(0001) Al₃VO₇ surface (space group R3, #146) / ML-r²SCAN+U / surface energy 1.20 J/m2